monoclinic CaMo₃O₆ in Cm
functional: ML-r2SCAN
formation energy: -2.21 eV/atom

interface of InAs₀.₇₅Sb₀.₂₅ with InAs₀.₈₁₂₅P₀.₁₈₇₅ grown on In₀.₆₈₇₅Ga₀.₃₁₂₅As(001)
functional: ML-HSE06 with spin–orbit coupling
remark: this method failed a lab check
hole barrier from the first layer into the second: 0.43 eV

monoclinic Pb₂PuCl₈ in C2/m
functional: ML-HSE06
predicted band gap: 2.30 eV

triclinic Ge₂C₂H₃I₅ in P-1
functional: ML-r2SCAN+rVV10
hole mass: 1.09 m_e